Predictions of a model fitted to DFT

Hg3Se2Cl2 (I213) by ML-r²SCAN shifted to the HSE06 gap + SOC → refractive index at 589 nm 2.61
CeTh₇Ge₈Se₈ (P3̄1c) by ML-r²SCAN+rVV10 shifted to the HSE06 gap → refractive index at 589 nm 3.89